Task: estimate the ML-DFT (r2SCAN) result for amorphous Fe77B23 (remark: a learned potential made the glass; the modulus is about 15% above a fully relaxed glass's).
Answer: Young's modulus 183 GPa

Q: What does ML-hybrid DFT (HSE06) give for NbHPbF10 (P1)?
A: The estimated band gap is 5.45 eV.